Values estimated by a neural network (not simulated directly):

With ML-r2SCAN, we obtain for Ra2Pd3Bi5 in Ibam a root-mean-square Fermi velocity of 4.51 ×10⁵ m/s.